Compound	Functional	Interfacial energy γ [J/m^2]
LaC2 on diamond(111)	ML-r2SCAN	3.0
titanium aluminide/aluminum nitride (0001̄) contact	ML-r2SCAN	1.7
tantalum diboride/gallium phosphide (100) contact	ML-r2SCAN	1.1
yttrium antimonide/H-terminated diamond(100) contact	ML-r2SCAN	1.3
TiRh₃/silicon(100) contact, with segregated Te	ML-r2SCAN	-0.6
platinum digermanide/boron phosphide (110) contact	ML-r2SCAN	1.5
LaRu2 on GaSb(110)	ML-r2SCAN	-1.1
calcium monosilicide/3C-SiC(110) contact	ML-r2SCAN	2.0
Fe3Ga on SiGe(001)	ML-r2SCAN	2.2
Er₅Si₃/InGaP₂(001) contact	ML-r2SCAN	-1.2
Ta₂Ni/cadmium telluride (001) contact	ML-r2SCAN	0.9
YGe/AlGaSb₂(001) contact	ML-r2SCAN	0.1
ScGa₃/zinc sulfide (110) contact	ML-r2SCAN	-0.1
magnesium/c-BN(001) contact	ML-r2SCAN	2.9
V₃Ge/6H-SiC(0001̄) contact	ML-r2SCAN	1.9
Sc5Si3 on Si(111), with segregated Ga	ML-r2SCAN	0.6